Estimates, from a fitted model

# ML-estimated formation enthalpy [eV/atom]; ML-estimated thermal conductivity [W/(m K)]; ML-estimated Young's modulus [GPa]; ML-estimated characteristic Debye temperature [K]; ML-estimated shear modulus [gigapascals]
LuNiBr5 = -1.44 1.14 27 150 10.5
Ce0.84Hf0.16O2 = -3.77 6.2 220 440 82
HoSb3 = -0.63 15.1 69 190 26.2
AlBSi = -0.06 39.4 190 700 79
Ni2TiSi = -0.66 10.9 170 370 61
Co3P (tricobalt phosphide) = -0.40 3.55 200 430 74
Zr2P8Se = -0.72 4.47 130 420 53
Sm3NdBr12 = -2.24 0.51 33 160 12.9
WIr8 = -0.16 62 558 410 230
I5P = -0.08 0.79 12 97 4.82
PAl2Cu = -0.34 36.4 130 430 49.4
O12W3Y2 = -2.76 2.81 62 280 24.7
Lu2Ti = -0.06 11.8 77 210 30.1
Co2MnNi = -0.13 80 200 440 80
Nb5Mo3 = -0.10 90 170 330 63
ReH4NS4 = -0.27 2.12 19 200 7.5